# Output of a DFT surrogate for materials that may not exist (not first-principles results)

| formula | method | mass per unit volume [g/cc] |
|---|---|---|
| Ga14Ge18Te68 glass | an ML model of a learned potential | 5.29 |
| amorphous Sb20As16Se64 | an ML model of a learned potential | 4.78 |
| Y0.51Si0.44Sr0.05OxNy glass (N/(N+O) = 0.14) | an ML model of a learned potential | 4.13 |
| Si0.79Ta0.21O2.105 glass | an ML model of a learned potential | 3.22 |